Provenance: each value below was estimated by a machine-learned model emulating the named method, and none was calculated or measured. Some random noise has been added.

The surrogate r2SCAN+rVV10 data give the relaxed film-substrate work of separation for a film of Ga(010) on ZrO2(110) (polar orthorhombic hafnia structure) with 6.3 S atoms per square nanometre at the interface (remark: this method failed a lab check: a work of adhesion's change between two substrates) as 1.4 J/m2.
In the surrogate HSE06 description of hexagonal La2O3 with Ca substituting for La sitting right next to an extra H atom between lattice sites (remark: all defects neutral), the pairwise binding energy is 5.0 eV.
What does surrogate HSE06 give for the neutral complex binding energy of the 1NN complex of an interstitial F atom with the Ta interstitial in hafnon, HfSiO4? about 5.6 eV.
The predicted pair binding energy (neutral charge states, negative if unbound) for Ge containing Sb substituting for Ge and La on the Ge sublattice as nearest neighbours, using surrogate HSE06, is 1.87 eV.
